Machine-learning estimates (not simulated directly)

## Ti2BeHgO6 in P42mc
ML-DFT-r2SCAN results
shear modulus: 76 GPa

## GaAs0.375Sb0.625/In0.875Al0.125P0.6875Sb0.3125 on InP(001)
ML-HSE06+SOC results
remark: this method failed a lab check
E_v(GaAs0.375Sb0.625) - E_v(In0.875Al0.125P0.6875Sb0.3125): 0.30 eV

## a-Zr0.9Ba0.1O1.9/Si insulator-semiconductor interface
ML-r2SCAN with hybrid band edges results
remark: a learned potential made the glass; this method failed a lab check
ΔE_c (Zr0.9Ba0.1O1.9 relative to Si): 1.27 eV

## Hg4Sb3Te in I-42m
ML-r2SCAN+rVV10 results
E_form: 0.07 eV atom⁻¹

## TiRu (001) surface in Pmmn
ML-DFT-r2SCAN results
vacuum work function: 4.48 eV

## tetragonal TeO2(110) with an orthorhombic InSbS3(001) overlayer, coincidence cell 2
ML-r2SCAN+rVV10 with HSE06 band edges results
E_v(InSbS3) - E_v(TeO2): 0.06 eV

## Sr2YNi2LaS7 in Ima2
ML-DFT-HSE06 results
estimated band-gap energy: 1.58 eV

## HgB4(001) (Pnma) with a cubic GaP(110) overlayer, coincidence cell 2
ML-r2SCAN+rVV10 with HSE06 band edges results
E_v(GaP) - E_v(HgB4): -0.39 eV

## CaAl2SnAs4 in I-42m
ML-r2SCAN+rVV10 results
estimated band-gap energy: 1.13 eV

## ordered Cd0.2Zn0.8Te in P3m1
ML-r2SCANh results
remark: without LO-TO splitting
maximum zone-center phonon frequency (no LO-TO splitting): 208 cm^-1

## Bi solute in Ni at 650 K
ML-DFT-r2SCAN results
grain-boundary segregation free energy ΔG_seg: -1.15 eV

## junction between AlxGa1−xSb (x = 0.0625) and Al0.25Ga0.75As0.25Sb0.75 (substrate: InP0.6875Sb0.3125(001))
ML-HSE06+SOC results
remark: this method failed a lab check
E_c(Al0.25Ga0.75As0.25Sb0.75) - E_c(Al0.0625Ga0.9375Sb): -0.09 eV